{"formula": "LiTeCl5", "sg": "Pbcm, no. 57", "xc": "ML-r2SCAN", "electron polaron effective mass [mₑ]": 3.28}
{"formula": "Hf4RhSe2S", "sg": "P-3, no. 147", "xc": "ML-r2SCAN", "percentage of solar radiation absorbed by an opaque slab [%]": 48.5}
{"formula": "FeB2N(100) slab", "sg": "Pbam, no. 55", "xc": "ML-r2SCAN", "direction-averaged surface stress (tensile positive) [N/m]": 0.60}
{"formula": "Nb3VNi2", "sg": "Fmm2, no. 42", "xc": "ML-r2SCAN", "cohesive energy per atom [eV per atom]": 5.70}